an ML model of a learned potential gives amorphous Te-As-Sb (20 at.% As and 19 at.% Sb, balance Te) a volumetric mass density of 5.80 g/cm3.

an ML model of a learned potential predicts that amorphous As55Al45 oxynitride with 32% N has a volumetric mass density of 3.74 g/cm3.